Properties predicted by machine learning for real and hypothetical materials (not simulated directly)

cubic NbScBa2O6 (space group Fm-3m), Ca(i) / an ML model of the study of a defect (r2SCAN, against HSE06's band edges) (remark: further charges may be stable) / defect formation enthalpy at mid-gap EF under the growth conditions most favourable to the defect 2.23 eV